Estimates from a network trained on simulations for possibly hypothetical materials:

Calculations on amorphous Zr82Al18 oxide with ML-r2SCAN (remark: a learned potential made the glass) yield a static dielectric constant of 21.4. Calculations on a rhombohedral Ni3S2(10-11) contact to tetragonal HgCdTe2(001) [zincblende (100)] with ML-r2SCAN+rVV10 with HSE06 band edges (remark: this method failed a lab check) yield an electron barrier of -0.13 eV. With ML-r2SCAN, we obtain for WLi2S4 (I-42m, #121) an electronic permittivity by r2SCAN of 4.23. Calculations on the (110) surface of Cu2NiZr (I4/mmm, #139) with ML-r2SCAN+rVV10 yield a work function of 4.19 eV.